Estimates, from a fitted model

# ML-estimated band gap [eV]; ML-estimated enthalpy of formation [eV per atom]; ML-estimated Young's modulus E [GPa]
I4/mmm PbGdAlO4 | 3.82 -2.90 161
Gd0.95Y0.05F3 | 8.48 -4.37 115
Fm-3m Sr2LaTaO6 | 4.58 -3.42 154
K4Sb3CBr5O5 | 3.27 -1.54 22.8
Rb3As2Cl9 | 2.90 -1.43 20.2
EuCdGe0.96Si0.04Se4 (Ama2, No. 40) | 2.23 -1.05 45.6
Ge0.89TePb0.11 | 0.57 -0.23 49.2
FeSeF | 1.53 -1.34 68